# A fitted model's guesses for materials that may not exist

| crystal | space group | functional | heat of formation [eV per atom] |
|---|---|---|---|
| triclinic Be8Ni9Gd13Zn2O40 | #2 | ML-r2SCAN | -2.73 |
| Sr2Pt4IrAs3 | P-4m2 | ML-r2SCAN | -0.69 |